Values estimated by a neural network for materials that may not exist (not calculations):

ML-r²SCAN+rVV10 run on tetragonal As4NiSr4 [P42/nmc, no. 137] finished: estimated band gap = 0.00 eV
ML-r²SCAN with HSE06 band edges run on monoclinic AgNbO5Sn [C2/c, no. 15], vanadium incorporated on the Nb sublattice (remark: further charges may be stable) finished: transition level above valence band (0/-1) = 2.00 eV
ML-r²SCAN run on monoclinic Al2As3In [Cc, no. 9], neutral In vacancy, In-rich finished: defect formation energy = 4.15 eV
ML-r²SCAN and r²SCAN+rVV10 run on cubic Ac2O7Th2 [Fd-3m, no. 227] finished: electronic permittivity = 4.07
ML-PBEsol run on CaGa2O4 [P2/m], (001) surface finished: ionization energy = 3.88 eV
ML-r²SCAN run on trigonal MgN3Ti2 [P-3m1, no. 164], (01-11) facet finished: surface energy = 1.60 J/m2
ML-r²SCAN run on a-Si-Y-Sr-O-N (cation ratio Si:Y:Sr = 50:32:18, N/(N+O) = 0.32) (remark: a learned potential made the glass) finished: estimated gap with tail states = 3.35 eV
ML-r²SCAN and r²SCAN+rVV10 run on hexagonal Al3Pa5S20Tl2 [P63, no. 173] finished: static permittivity = 18.0
ML-HSE06 run on monoclinic Nb2Se3 [C2/m, no. 12] finished: estimated band gap = 0.00 eV
ML-r²SCAN run on orthorhombic Au6Mg5Ti [Immm, no. 71] finished: shear modulus = 35.4 GPa
ML-r²SCAN run on amorphous SiO2–HfO2 dielectric stack incorporating a layer of Tm–Y–O with cation fractions of 50% Tm and 50% Y (remark: a learned potential made the glass; this method failed a lab check; the HfO2 is largely crystalline) finished: threshold shift = -0.318 V
ML-r²SCAN run on rhombohedral Ac4O5S3Sr2 [R-3m, no. 166] finished: energy of formation = -3.21 eV/atom
an ML model of a learned potential run on a-Si-Ti-O-N (cation ratio Si:Ti = 79:21, N/(N+O) = 0.34) finished: density = 2.80 g/cm³
ML-HSE06 run on triclinic PuRbSe2 [P-1, no. 2] finished: estimated band gap = 1.96 eV
ML-r²SCAN+rVV10 run on orthorhombic C18H22N2O4 [Pmn21, no. 31] finished: estimated band gap = 3.53 eV
ML-r²SCAN+rVV10 with HSE06 band edges run on SrN2O6(110)/ZnTe(100) heterojunction finished: valence offset (film less substrate) = -4.66 eV